Estimates, from a fitted model

Columns: ML-estimated thermal conductivity [W/mK]; ML-estimated bulk modulus [GPa]
FeMnP0.5Si0.5 is 5.8 137
BaMg2As2 is 4.95 44.8
platinum diiodide is 2.54 21.7
gallium oxybromide is 4.62 28.9
Au2BaGeS6 is 0.76 27.6
CrPV is 9.1 190
GeAg2SO6 is 1.41 67
OCrP is 7.3 96
AgAs2 is 3.97 65
CoFeO3 is 11.1 223
trigonal LaScWO6 (#163) is 3.14 131
Yb1.4Fe0.6Si2O7 is 4.25 141
Rh3Te4Cu is 12.2 98
cubic KZnCl3 (#221) is 1.25 32.3
Y3Rh3Sb4 is 6.1 110
Al0.5Ga0.5Sb is 17.8 57
LiBeP3O9 is 2.63 53
Ba3BF9 is 1.59 46.7
Y2O2(SeO4) is 4.05 141
TlEr(MoO4)2 (C2/c) is 2.01 85
SiGaTe3 is 1.06 32.9
ReSnF6 is 1.32 12.1
BaSnS3 is 1.02 53
YbSiTe3 is 0.89 30.6
monoclinic Ta2ZnTe6 (#12) is 1.77 31.5
Rb3Bi2I6Br3 is 0.234 13.0
Ca3.71Sm0.29Bi3 is 0.74 41.2
orthorhombic Al2SnO5 (#62) is 8.0 176
trigonal Ba3Nb2Cd0.9Ni0.1S9 (#164) is 0.64 59
LiGd2InIr2O9 is 3.22 151
RbKI2 is 1.54 11.4
K2MgSn is 1.63 17.4